At the ML model of a learned potential level, amorphous Sb10Ga4Se86 shows a specific mass of 4.46 g/cm^3.